Machine-learning estimates, not calculations

Task: estimate the ML-r2SCAN+rVV10 result for the Ir(111)–Ni2B(112) interface (remark: this method has passed no lab check, and failed one on pairs that react).
Answer: work of separation 4.5 J/m²